formula & space group & system & functional & remark & result \\
\hline
Ba2In2O5 & Ima2 & F on O's site, in the growth that favours it most & ML-r2SCAN with HSE06 band edges & further charges may be stable & formation energy with Fermi level in mid gap -0.2 eV \\
tetragonal Fe1 Mn1 O6 Rh1 & P4_2nm & - & ML-r2SCAN+U & - & mean electron mass 4 electron masses \\
AgNbO3/KNbO3 heterojunction, pseudomorphic on CaSnO3(001) & - & - & an ML model of a dielectric-dependent hybrid + SOC & this method failed a lab check & hole barrier from the first layer into the second 0.8 eV \\
rhombohedral Se2 Tl1 Y1 & R-3m & 300 K & ML-r2SCAN+rVV10 & - & isotopically pure lattice thermal conductivity 1.7 W/(m K) \\